Estimates for ideal, clean interfaces

crystal & method & remark & W_sep [J m⁻²] \\
\hline
rhombohedral BiFeO₃(112̄0) covered by hexagonal Nb₂GaC(0001) & ML-estimated r²SCAN+rVV10 & this method failed a lab check: work of separation & 3.8 \\
wurtz-stannite AgCd₂GaS₄(100) covered by hexagonal LaZn₅(101̄0) & ML-estimated r²SCAN+rVV10 & this method failed a lab check: work of separation & 1.6 \\
rhombohedral Bi₃Se₄(0001) covered by cubic HoTl(100) & ML-estimated r²SCAN+rVV10 & - & 2.9 \\
body-centered cubic Li(100) covered by cubic HfW₂(100) & ML-estimated r²SCAN+rVV10 & - & 2.4 \\
orthorhombic NiGe(101) covered by hexagonal NiSb(0001) & ML-estimated r²SCAN+rVV10 & - & 3.2 \\
NaCl-type PaAs(100) covered by cubic TiN(100) & ML-estimated r²SCAN+rVV10 & - & 1.5 \\
hexagonal BeO(112̄0) covered by rhombohedral Y₂C(0001) & ML-estimated r²SCAN+rVV10 & this method failed a lab check: work of separation & 1.1 \\
hexagonal Zr₅Al₃C(0001) covered by cubic Ir(111) & ML-estimated r²SCAN+rVV10 & - & 5.2 \\
trigonal MgBe₂N₂(0001) covered by B3 BeTe(111)B & ML-estimated r²SCAN+rVV10 & - & 0.8 \\
CsCl-type VTc(100) covered by L12 Ni₃Si(100) & ML-estimated r²SCAN+rVV10 & - & 5.2 \\
tetragonal NaMgAs(001) covered by cubic ZnTe(110) & ML-estimated r²SCAN+rVV10 & - & 0.2 \\
cubic LaPd₃(100) covered by hexagonal WC(101̄1) & ML-estimated r²SCAN+rVV10 & - & 3.7 \\
I4/mmm VNi3(101) on R-3m KPrO2(0001) & ML-estimated r²SCAN+rVV10 & this method failed a lab check: work of separation & 0.7 \\
Pm-3m TbHg(111) on Pm-3m YbHg(111) & ML-estimated r²SCAN+rVV10 & - & 2.6 \\
cubic Cu₃TaS₄(110) covered by cubic ScB₁₂(110) & ML-estimated r²SCAN+rVV10 & this method failed a lab check: work of separation & 1.7 \\
high-temperature BaGeO₃(001) covered by orthorhombic InSbS₃(001) & ML-estimated r²SCAN+rVV10 & - & 0.4 \\